Crystal	Symmetry	System	Functional	Workfunction [eV]
rubidium strontium oxide RbSr3O2	P42/mnm, no. 136	(001) facet	ML-DFT-r2SCAN	2.28
NaAuIn3Bi	Cmcm	(010) surface	ML-DFT-r2SCAN	3.50